InAs/In0.25Al0.75As0.125P0.875 heterojunction, coherently strained to (001)-oriented In0.875Al0.125As | ML-HSE06 + spin-orbit coupling (remark: this method failed a lab check) | barrier height for electrons going from InAs to In0.25Al0.75As0.125P0.875 0.69 eV